Values estimated by a neural network for possibly hypothetical materials (not first-principles results):

With ML-r2SCAN meta-GGA, we obtain for CaY2PtO6 [P21/c] a r2SCAN high-frequency relative permittivity of 4.77.
With ML-r2SCAN meta-GGA, we obtain for LaGaO3 [R32] a r2SCAN high-frequency relative permittivity of 4.54.
Calculations on Cs3CoO4 [P213] with ML-r²SCAN+U and HSE06 yield an electronic dielectric constant of 3.17.
Calculations on gamma-Ni2SiO4 with ML-r2SCAN meta-GGA yield a r2SCAN high-frequency relative permittivity of 4.14.
With ML-r2SCAN meta-GGA, we obtain for SnHf(BiO3)2 [R-3] a r2SCAN high-frequency relative permittivity of 6.26.
Calculations on AgB2AsTe2 [I-4m2] with ML-HSE06 hybrid DFT yield an electronic dielectric constant of 10.0.
With ML-HSE06 hybrid DFT, we obtain for PdSiS3 [C2/m] an electronic dielectric constant of 6.02.
With ML-r2SCAN meta-GGA, we obtain for Li2CdSnSe4 [I-42m] an electronic dielectric constant of 5.60.
Calculations on EuF3 [P21/m] with ML-HSE06 hybrid DFT yield an electronic dielectric constant of 2.57.
Calculations on BeCdFe4B4Se7O7 [Pnma] with ML-r2SCAN meta-GGA yield a r2SCAN high-frequency relative permittivity of 6.29.
Calculations on BiSbS3 [Pnma] with ML-r²SCAN and r²SCAN+rVV10 yield an electronic dielectric constant of 11.0.
Calculations on CoTi11O24 [Immm] with ML-r²SCAN+U yield an electronic dielectric constant of 7.44.
Calculations on NaCoO2 [P-6] with ML-r2SCAN meta-GGA yield an electronic dielectric constant of 5.68.
Calculations on Ca3GeO5 [P63mc] with ML-r2SCAN meta-GGA yield a r2SCAN high-frequency relative permittivity of 3.22.
With ML-HSE06 hybrid DFT, we obtain for Ba(IO3)2 [Cc] an electronic dielectric constant of 3.31.
With ML-HSE06 hybrid DFT, we obtain for C5H4PdN2S5 [P21] an electronic dielectric constant of 4.55.